Machine-learning estimates, not calculations

crystal & theory & remark & work of separation [J/m²] \\
\hline
P4/nmm LaOF(101) on Cccm SrGa2Te4(010) & estimated r²SCAN+rVV10 & - & 0.45 \\
Pd(001) on N-ended Ta2N(−12−11) (ε-Fe2N structure) & estimated r²SCAN+rVV10 & this method has passed no lab check, and failed one on pairs that react & 3.99 \\
Ag(001) on YOF(0001) (rhombohedral oxyfluoride structure) & estimated r²SCAN+rVV10 & this method failed a lab check: a work of adhesion's change between two substrates & 0.46 \\
hexagonal Mo$_{2}$GaC(10$\bar{1}$0) on a cubic Co$_{2}$MnSn(110) substrate & estimated r²SCAN+rVV10 & - & 2.38 \\
tetragonal NbPd$_{3}$(001) on a cubic Cu$_{3}$TaSe$_{4}$(100) substrate & estimated r²SCAN+rVV10 & this method failed a lab check: work of separation & 1.85 \\
cubic Si(111) on a cubic AlP(111)B substrate & estimated r²SCAN+rVV10 & - & 2.05 \\
P-6m2 MoP(10-11) on P63/mmc Ti2AlN(0001) & estimated r²SCAN+rVV10 & - & 4.87 \\
monoclinic Ti$_{8}$Se$_{3}$(001) on a cubic NbN(100) substrate & estimated r²SCAN+rVV10 & - & 2.55 \\
hexagonal Nb$_{3}$Se$_{4}$(10$\bar{1}$0) on a TiSi$_{2}$(010) [Cmcm] substrate & estimated r²SCAN+rVV10 & - & 1.76 \\
TiSi$_{2}$(021) [Cmcm] on a cubic LuPd(110) substrate & estimated r²SCAN+rVV10 & - & 2.8 \\
Au(111) deposited on B-terminated MgB$_{2}$(0001) & estimated r²SCAN+rVV10 & this method has passed no lab check, and failed one on pairs that react & 2.88 \\
tetragonal Mn$_{3}$Ga(001) on a cubic LiGa(111) substrate & estimated r²SCAN+rVV10 & - & 1.94 \\
cubic LaSn$_{3}$(100) on a tetragonal CoPt(001) substrate & estimated r²SCAN+rVV10 & - & 3.24 \\
monoclinic Sr$_{2}$Ru$_{3}$O$_{10}$(100) on a tetragonal PdHg(110) substrate & estimated r²SCAN+rVV10 & - & 0.73 \\
I4/mmm In(001) on P-6m2 WN(10-10) & estimated r²SCAN+rVV10 & - & 0.91 \\
hexagonal MnTe(0001) on an orthorhombic BaZnOS(011) substrate & estimated r²SCAN+rVV10 & - & 0.66 \\